Estimates from a network trained on simulations for known or invented materials (not first-principles results)

Cd3 Cl7 Tl1 (P-4m2, no. 115) | ML-DFT-HSE06 | predicted E_gap: 4.10 eV
LiNi2O3(O2) (C2/m) | ML-r2SCAN+U | ΔEf: -0.90 eV/atom
Cr (Im-3m, no. 229), isolated Y solute atom | ML-DFT-r2SCAN | enthalpy of dissolution of the solute from its elemental form: 3.23 eV
TlZnInF6 (Imma), (121) surface | ML-DFT-r2SCAN | specific surface energy: 0.45 J/m2
Sc5Sn3/6H-SiC(0001) contact | ML-DFT-r2SCAN | interfacial energy γ: 1.45 J/m2
N2 Tb4 Te3 (C2/m, no. 12), N_Te–Te_N double antisite, charge: 0 | ML-DFT-r2SCAN | formation energy of a close antisite pair: 2.59 eV
Al0.41Si0.26La0.2Mg0.13Ox glass | ML-DFT-HSE06 (remark: a learned potential made the glass) | predicted electronic band gap taking tail states into account: 5.47 eV
Ge1 Na1 O1 Se1 (Pmc21, no. 26), temp. 300 K | ML-DFT-r2SCAN | lattice thermal conductivity κ_pure of isotopically pure material: 2.07 W m⁻¹ K⁻¹
crystalline Ag3Ta on top of amorphous Al2O3, with 2 O/nm² at the interface | ML-DFT-r2SCAN (remark: a learned potential made the glass; this method failed a lab check) | WF_eff: 4.42 eV
As3 Cd1 Ga3 Te1 (P63mc, no. 186), point defect Cd_Ga, in the growth regime where the defect forms most readily | ML-r2SCAN with HSE06 band edges (remark: further charges may be stable) | defect formation energy at mid-gap: 0.19 eV
PtSn4 on SiGe(110) | ML-r2SCAN with HSE06 band edges (remark: this method failed a lab check) | n-type SBH: 0.84 eV
Pd3 S8 V2 (Pbam, no. 55), point defect Si_V | ML-r2SCAN with HSE06 band edges (remark: further charges may be stable) | E(1-/0) - E_VBM: 0.70 eV
trigonal TiSe2(0001)/D022 NbGa3(001) interface | ML-r2SCAN+rVV10 (remark: this method failed a lab check) | ideal work of separation: 1.09 J/m2
Rh2Ta5Mo2N6 (P3m1) | ML-r2SCAN+rVV10 | ΔEf: -1.02 eV/atom
Ba1 Co1 S2 (P-1, no. 2) | ML-HSE06, on the structure from r2SCAN | ε∞ (HSE06): 5.86
Eu1 O4 Sb1 (I41/amd, no. 141), temp. 300 K | ML-DFT-r2SCAN | lattice thermal conductivity κ_pure of isotopically pure material: 7.0 W m⁻¹ K⁻¹